Estimates for ideal, clean interfaces

- R-3m SnSb2Te4(0001) on R-3 ZnTiO3(0001): ML-r2SCAN+rVV10 work of separation 0.42 J/m²
- Ga(010) on ReO3(110) (rhenium trioxide structure): ML-r2SCAN+rVV10 (remark: this method has passed no lab check, and failed one on pairs that react) work of separation 0.97 J/m²
- film of orthorhombic Sr2Si(001) on rhombohedral KBrO3(11-20): ML-r2SCAN+rVV10 work of separation 1.11 J/m²
- Pm-3m PrHg(110) on I-43d Cu15Si4(110): ML-r2SCAN+rVV10 work of separation 2.43 J/m²
- P63/mmc Sr(10-11) on I4/mmm Gd2BiO2(001): ML-r2SCAN+rVV10 work of separation 2.07 J/m²
- film of rhombohedral Ni3Se2(10-11) on cubic CsCl(110): ML-r2SCAN+rVV10 (remark: this method failed a lab check: work of separation) work of separation 0.37 J/m²
- Be(0001) bonded to LaScO3(100): ML-r2SCAN+rVV10 (remark: this method failed a lab check: a work of adhesion's change between two substrates) work of separation 1.36 J/m²
- film of cubic HfC(100) on tetragonal HgCdTe2(001) [zincblende (100)]: ML-r2SCAN+rVV10 (remark: this method failed a lab check: work of separation) work of separation 0.76 J/m²
- film of orthorhombic FeAl6(100) on monoclinic Ga2O3(100): ML-r2SCAN+rVV10 (remark: this method failed a lab check: work of separation) work of separation 1.04 J/m²
- film of MAX-phase Ti2GaN(0001) on tetragonal BiOI(001): ML-r2SCAN+rVV10 (remark: this method failed a lab check: work of separation) work of separation 1.02 J/m²
- P4/nmm SrHBr(001) on C2/m Ga2O3(100): ML-r2SCAN+rVV10 work of separation 0.33 J/m²
- film of cubic V3Si(110) on orthorhombic MoGe2(001): ML-r2SCAN+rVV10 work of separation 4.73 J/m²
- film of cubic Cu3Au(110) on face-centered cubic Au(100): ML-r2SCAN+rVV10 work of separation 2.92 J/m²
- film of hexagonal Ti(0001) on hexagonal BaAgSb(10-10): ML-r2SCAN+rVV10 (remark: this method failed a lab check: work of separation) work of separation 1.53 J/m²
- P4/mmm TiAl(101) on Pm-3m Mg3NF3(100): ML-r2SCAN+rVV10 (remark: this method failed a lab check: work of separation) work of separation 1.03 J/m²
- film of CrSi2-type NbGe2(0001) on SiO2(101) (P41212): ML-r2SCAN+rVV10 (remark: this method failed a lab check: work of separation) work of separation 2.39 J/m²